Output of a DFT surrogate

[ML-DFT-r2SCAN] Ag1 Pt2 Se3 in P-3m1: transverse sound velocity = 1.53 km s⁻¹
[ML-r2SCAN with HSE06's shift] melt-quenched amorphous Al–Ti–O (25.6 at.% Al, 12 at.% Ti and 62.4 at.% O) (remark: a learned potential made the glass; this method failed a lab check): n at 633 nm = 1.937
[ML-DFT-r2SCAN] NaAuCl3F3 in R-3: F_vib including zero-point energy at 1000 K = -369 meV atom⁻¹
[ML-HSE06+D3] Ge2As2TeS4 in P-3m1: crystallographic density Dx = 4.82 g/cm^3